# Estimates from a network trained on simulations for possibly hypothetical materials (not first-principles results)

[ML-r2SCAN] BaCaZr2Ru [P4/mmm]: ρλ = 23.9 ×10⁻¹⁶ Ω m²
[ML-r²SCAN shifted to the HSE06 gap] KIrNiO6 [P312]: real part of the refractive index at 589 nm with the electric field perpendicular to c = 3.41